# Neural-network predictions for possibly hypothetical materials (not simulated directly)

Compound  Space group  System  Theory  Remark  Result
hexagonal V₄ZnC₃  P6₃/mmc, hexagonal  (20-21) surface plane  ML-r²SCAN  -  work function 4.10 eV
orthorhombic Bi₂GeO₅(100) with a cubic AlP(111)A overlayer  -  -  ML-r2SCAN+rVV10 with HSE06 band edges  -  valence offset (film less substrate) 1.60 eV
Fm-3m Cs2TeCl6(111) on R-3c Ga2O3(0001)  -  -  ML-r2SCAN+rVV10 with HSE06 band edges  -  valence offset (film less substrate) 0.21 eV
orthorhombic SiPN₃  Pmn2₁, orthorhombic  S on the N site  ML-r2SCAN with HSE06 band edges  further charges may be stable  transition level above valence band (0/-1) 3.65 eV
rhombohedral Te₄W₃S₄  R-3, rhombohedral  (10-11) surface plane  ML-RPBE  -  adsorption energy of CH3 by RPBE 0.74 eV
amorphous SiO2/HfO2 with an oxide layer of 75% Na and 25% Sc  -  -  ML-r²SCAN  a learned potential made the glass; this method failed a lab check; the HfO2 is largely crystalline  threshold shift -1.308 V
tetragonal K₃RbH₄  I4/mmm, tetragonal  -  ML-r2SCAN+rVV10  -  hole mass 1.43 m_e
Sn₀.₁₂₅Ge₀.₈₇₅/Si₀.₀₆₂₅Ge₀.₈₄₃₇₅Sn₀.₀₉₃₇₅ heterojunction, pseudomorphic on Si₀.₄₃₇₅Ge₀.₅₆₂₅(001)  -  -  ML-HSE06+SOC  this method failed a lab check  hole barrier from the first layer into the second 0.11 eV